Estimated by a model fitted to DFT

{"formula": "hexagonal La2O3", "case": "Al_La substitutional defect paired with Br at a site normally held by O at nearest-neighbour distance", "xc": "ML-HSE06", "remark": "shallow levels aren't counted", "transition level above valence band (+3/+1) [eV]": 0.61}
{"formula": "monoclinic HfO2", "case": "interstitial N and the O vacancy on neighbouring sites", "xc": "ML-estimated HSE06", "remark": "shallow levels aren't counted", "ε(-1/-3) − E_V [eV]": 5.23}
{"formula": "α-Al2O3", "case": "Cu_i interstitial beside a La_Al substitution", "xc": "estimated HSE06", "remark": "shallow levels aren't counted", "E(+1/-1) − E_VBM [eV]": 7.01}
{"formula": "diamond (C)", "case": "S_C-Se_C pair", "xc": "estimated HSE06", "remark": "shallow levels aren't counted", "transition level above valence band (+1/0) [eV]": 2.83}
{"formula": "rutile TiO2", "sg": "P42/mnm", "case": "hafnium substituting for titanium next to substitutional indium on the titanium sublattice", "xc": "ML-predicted HSE06", "remark": "shallow levels aren't counted", "+1/0 charge-state transition energy above the VBM [eV]": 0.3}
{"formula": "rhombohedral LaAlO3", "case": "nearest-neighbour configuration of an extra K atom between lattice sites and the Al-on-O substitution", "xc": "surrogate HSE06", "remark": "shallow levels aren't counted", "thermodynamic charge transition level (+2/+1) from the valence band [eV]": 3.29}
{"formula": "InGaZnO4", "sg": "P2/m", "case": "nearest-neighbour configuration of Ca at a site normally held by In and the Be_Ga substitutional defect, an ordered alloy", "xc": "ML-estimated HSE06", "remark": "shallow levels aren't counted", "thermodynamic charge transition level (0/-1) from the valence band [eV]": 0.8}
{"formula": "zinc-blende GaAs", "sg": "F-43m", "case": "molybdenum in place of one gallium atom beside lanthanum on the gallium site", "xc": "ML-predicted HSE06", "remark": "shallow levels aren't counted", "energy of the 0/-1 transition above the valence band top [eV]": 1.18}